Within ML-r2SCAN+rVV10, ZrTe2(0001) [P-3m1] grown on GaP(110) [F-43m] (remark: this method failed a lab check) is found to have a separation work of 0.24 J/m².
Within ML-r2SCAN+rVV10, CaF2(111) [Fm-3m] grown on Cu3TaS4(110) [P-43m], coincidence cell 2 (remark: this method failed a lab check) is found to have a separation work of 0.47 J/m².
Within ML-r2SCAN+rVV10, NaF(100) [Fm-3m] grown on LaZn(111) [Pm-3m] (remark: this method failed a lab check) is found to have a separation work of 0.57 J/m².
Within ML-r2SCAN+rVV10, ScSe(100) [Fm-3m] grown on Ti2AlC(0001) [P6_3/mmc] (remark: this method failed a lab check) is found to have a separation work of 2.47 J/m².
Within ML-r2SCAN+rVV10, I4/mmm Ba2ZrS4(110) on Pbam Ca2SnO4(010), fit 2 (remark: this method failed a lab check) is found to have a separation work of 1.29 J/m².
Within ML-r2SCAN+rVV10, Cr(110) [Im-3m] grown on ZnRh2O4(100) [Fd-3m] (remark: this method failed a lab check) is found to have a separation work of 4.50 J/m².
Within ML-r2SCAN+rVV10, HfN(100) [Fm-3m] grown on Sb2S3(100) [Pnma] (remark: this method failed a lab check) is found to have a separation work of 1.46 J/m².
Within ML-r2SCAN+rVV10, R-3c LaCuO3(10-14) on Fm-3m MgO(100) (remark: this method failed a lab check) is found to have a separation work of 1.09 J/m².
PrOI(001) [P4/nmm] grown on TaN(100) [Fm-3m] was studied in ML-r2SCAN+rVV10 (remark: this method failed a lab check), where its separation work equals 0.45 J/m².
Within ML-r2SCAN+rVV10, Ti2O3(0001) [R-3c] grown on LaZn5(11-21) [P6/mmm] (remark: this method failed a lab check) is found to have a separation work of 2.00 J/m².
RuO2(110) [P4_2/mnm] grown on Bi12GeO20(100) [I23] was studied in ML-r2SCAN+rVV10 (remark: this method failed a lab check), where its separation work equals 1.02 J/m².
HoAuSn(110) [F-43m] grown on CaGa4O7(100) [C2/c] was studied in ML-r2SCAN+rVV10 (remark: this method failed a lab check), where its separation work equals 2.35 J/m².
Ac(111) [Fm-3m] grown on Cs2O(10-14) [R-3m], coincidence cell 3 was studied in ML-r2SCAN+rVV10 (remark: this method failed a lab check), where its separation work equals 0.87 J/m².
Cmce CoGe2(110) on Cmc21 Si2N2O(010) was studied in ML-r2SCAN+rVV10 (remark: this method failed a lab check), where its separation work equals 1.97 J/m².
P63/mmc ScAl3C3(0001) on Fm-3m LaH2(111) was studied in ML-r2SCAN+rVV10 (remark: this method failed a lab check), where its separation work equals 1.56 J/m².
Within ML-r2SCAN+rVV10, C(0001) [P6_3/mmc] grown on BaCu2S2(001) [Pnma] (remark: this method failed a lab check) is found to have a separation work of 0.37 J/m².
Within ML-r2SCAN+rVV10, MgAl2O4(110) [Fd-3m] grown on TlInSe2(110) [I4/mcm] (remark: this method failed a lab check) is found to have a separation work of 0.51 J/m².
NbAs2(20-1) [C2/m] grown on CsF(100) [Fm-3m] was studied in ML-r2SCAN+rVV10 (remark: this method failed a lab check), where its separation work equals 0.29 J/m².
Within ML-r2SCAN+rVV10, YNi2(111) [Fd-3m] grown on Mo3Al2C(100) [P4_132] (remark: this method failed a lab check) is found to have a separation work of 3.89 J/m².
Within ML-r2SCAN+rVV10, AlN(11-20) [P6_3mc] grown on HfS2(0001) [P-3m1] (remark: this method failed a lab check) is found to have a separation work of 0.38 J/m².
Within ML-r2SCAN+rVV10, Pmmn Cu3Ge(100) on P63/mmc Zr(0001) (remark: this method failed a lab check) is found to have a separation work of 3.55 J/m².
Pt2Ge(11-21) [P-62m] grown on SrO2(001) [I4/mmm] was studied in ML-r2SCAN+rVV10 (remark: this method failed a lab check), where its separation work equals 1.01 J/m².
Within ML-r2SCAN+rVV10, Bi2Te3(0001) [R-3m] grown on Ca2Si(100) [Pnma] (remark: this method failed a lab check) is found to have a separation work of 0.90 J/m².
Within ML-r2SCAN+rVV10, TiC(100) [Fm-3m] grown on C(110) [Fd-3m], coincidence cell 2 (remark: this method failed a lab check) is found to have a separation work of 2.91 J/m².